crystal	space group	method	remark	top zone-centre optical mode [cm^-1]
thallium indium sulfide (TlInS2)	I4/mcm	ML-r2SCAN+rVV10	without LO-TO splitting	334
(O2)ZrF5	P-421m	ML-r2SCAN+rVV10	without LO-TO splitting	1745
Sr2RuH6	Fm-3m	ML-DFT-r2SCAN	without LO-TO splitting	1799
Hf4Se	P2/c	ML-DFT-r2SCAN	without LO-TO splitting	205
Ca2BiInO6	R-3	ML-r2SCAN+U	without LO-TO splitting	655
PtSe2O6F2	P-3	ML-r2SCAN+rVV10	without LO-TO splitting	895
C6H5O2N	P-1	ML-r2SCAN+rVV10	without LO-TO splitting	3299
K4MgCl6	R-3c	ML-r2SCAN+rVV10	without LO-TO splitting	290
AgZn2InS4	I-4	ML-r2SCAN+rVV10	without LO-TO splitting	333
Ag5(VO4)Te	P4/nmm	ML-DFT-r2SCAN	without LO-TO splitting	799
Sr3SnRuO7	I4mm	ML-DFT-r2SCAN	without LO-TO splitting	724
PtSbSe	P213	ML-DFT-r2SCAN	without LO-TO splitting	188